Surrogate-model predictions for possibly hypothetical materials:

Task: estimate the ML-r²SCAN+U and HSE06 result for FeAsO$_3$ (Pna2$_1$).
Answer: highest LO frequency of the IR-active modes 813 cm-1

Task: estimate the ML-r²SCAN shifted to the HSE06 gap result for Ra$_2$NF (Fd$\bar{3}$m).
Answer: real part of the complex refractive index at 589 nm 2.58

Task: estimate the ML-r²SCAN shifted to the HSE06 gap result for LiAgO (I4/mmm).
Answer: optical birefringence at 589 nm 0.136

Q: What does ML-r²SCAN give for Ru$_4$Pt$_3$ (R$\bar{3}$m)?
A: The interband imaginary permittivity ε″ at 0.75 eV is 138.

Q: What does ML-r²SCAN+rVV10 give for amorphous Al–B–Mg–Ti–O (28.7 at.% Al, 5.7 at.% B, 4 at.% Mg, 2 at.% Ti and 59.6 at.% O) (remark: a learned potential made the glass)?
A: The average coordination number of the cations is 4.45.

Task: estimate the ML-r²SCAN result for MoHf$_4$In (F$\bar{4}$3m).
Answer: volume dependence of the magnetic moment, ∂ln m/∂ln V 5.02

Q: What does ML-r²SCAN give for Ti2MoCo (P4/mmm)?
A: The density ρ is 7.21 g/cm^3.

Task: estimate the ML-r²SCAN result for Hf$_2$Ti$_3$Mn$_4$Al$_{10}$Fe$_2$Mo (Amm2).
Answer: spectral reflectance R(λ) at 633 nm 55.2 %

Q: What does ML-r²SCAN+rVV10 shifted to the HSE06 gap give for C$_{10}$H$_7$IN$_4$ (P$\bar{1}$)?
A: The optical birefringence at 589 nm is 0.64.

Task: estimate the ML-r²SCAN+rVV10 result for cubic ZrMo$_2$(110) grown on face-centered cubic Au(111), lattice match 2.
Answer: minimum atom–atom distance between film and substrate 2.69 angstrom

Q: What does ML-r²SCAN give for Ta$_2$O$_3$ (R$\bar{3}$)?
A: The elastic modulus is 207 GPa.

Task: estimate the ML-r²SCAN result for CrRu$_2$Rh$_5$ (I4/mmm).
Answer: ρλ along the worst axis 7.3 ×10⁻¹⁶ Ω m²

Q: What does ML-r²SCAN give for LaTa$_2$Ni$_9$ (R$\bar{3}$m)?
A: The interband imaginary permittivity ε″ at 1.25 eV is 49.7.

Task: estimate the ML-r²SCAN result for Ta$_3$AsZn (I4mm).
Answer: electronic DOS at the Fermi energy 0.380 per eV per atom

Q: What does ML-r²SCAN+U give for Sr$_2$Co(SbO$_3$)$_2$ (C2/m) (at 300 K)?
A: The median phonon group velocity (heat-carrying modes) is 2.37 km/s.

Task: estimate the ML-r²SCAN result for SrTl$_4$Sn$_2$BiF$_{17}$ (P$\bar{4}$).
Answer: c-axis electron effective mass 1.68 m_e

Q: What does ML-r²SCAN+rVV10 give for AgTe$_3$I (Pmna)?
A: The estimated lowest direct bandgap including spin-orbit interaction is 1.15 eV.

Q: What does ML-r²SCAN give for Re3Ni2Ir (Pmma)?
A: The spin polarisation at the Fermi level is -2 %.

Task: estimate the ML-r²SCAN result for La$_2$CuGa$_3$Al$_4$ (P$\bar{4}$m2).
Answer: luminous transmittance of a 10 nm thick film 16.8 %

Q: What does ML-r²SCAN + SOC give for Sc2Mo3O12 (P2/c)?
A: The conduction-band spin splitting is 0.0 meV.

Q: What does ML-r²SCAN give for Mn$_3$Ca$_3$ZrS$_8$ (R$\bar{3}$m)?
A: The c-axis electron effective mass is 1.21 m_e.

Task: estimate the ML-r²SCAN result for Co$_8$Pd$_2$Sn (C2/m).
Answer: absorptive part ε$_2$ of the interband dielectric function averaged from 800 to 2500 nm 50.6

Q: What does ML-r²SCAN+rVV10 give for CuBGa$_2$Se$_5$ (Cmc2$_1$)?
A: The E$_{CB2}$ − E$_{CB1}$ is 0.28 eV.

Q: What does ML-r²SCAN give for Ta2NiIr (P4/mmm)?
A: The T$_D$ is 308 K.